Output of a DFT surrogate for known or invented materials (not calculations):

* film of Ru₃Pt on Al₂O₃: ML-r²SCAN (remark: a learned potential made the glass) ideal work of separation with unrelaxed surfaces 1.49 J m-2
* Al₃PSe₃ in Cmc2₁, P/Al site exchange, charge: 0: ML-r²SCAN energy required to interchange two atoms on nearby lattice sites 3.16 eV
* amorphous Ge₁₉In₄Se₇₇: ML-r2SCAN with HSE06's shift (remark: a learned potential made the glass; this method failed a lab check) estimated Tauc-plot optical bandgap 1.67 eV
* γ-Ni, isolated Ag impurity: ML-r²SCAN impurity solution energy relative to its pure element 1.27 eV
* Cd₅Se₄S(11-20) slab in R3m: ML-r2SCAN+rVV10 ionization potential (IP) 6.05 eV
* Ta3CuC in Pm-3m, Cu migration by the interstitial mechanism, path: the easiest: ML-r2SCAN on a learned potential's paths migration barrier 0.58 eV
* W₃CoAl₃Ge₂ in Pmmn: ML-r²SCAN formation energy per atom -0.08 eV atom⁻¹
* Ba₃NbAs₃S in Pnma: ML-HSE06 estimated Eg 1.52 eV
* amorphous Ga13Al13Se74: ML-r2SCAN+D3 (remark: a learned potential made the glass) formation energy per atom (ΔEf) -0.37 eV atom⁻¹
* amorphous C77Sc23 oxynitride with 40% N: an ML model of a learned potential mass per unit volume 3.60 g/cm^3
* amorphous Hf₀.₈₂Zr₀.₁₂Ti₀.₀₆O₂: ML-r2SCAN with HSE06's shift (remark: a learned potential made the glass; this method failed a lab check) estimated Tauc-plot optical bandgap 4.59 eV
* GePd₅(201) slab in P4/mmm: ML-r²SCAN surface energy γ 1.44 J m-2
* Ge₈Ni₇₆Sb₁₆ glass: ML-r2SCAN+rVV10 (remark: a learned potential made the glass) density (d) 8.78 g/cm^3
* amorphous Si86C14 oxynitride with 33% N: ML-r²SCAN (remark: a learned potential made the glass) static dielectric constant ε0 5.17
* 1L SnS₂ in contact with Zn(0001): ML-r2SCAN+rVV10 with HSE06 band edges (remark: this method failed a lab check) Schottky barrier Φn 0.16 eV
* CO₂ phase I, interstitial H: an ML model of the study of a defect (r2SCAN+rVV10, against HSE06's band edges) (remark: further charges may be stable) mid-gap defect formation energy in the most favourable chemical-potential limit 2.49 eV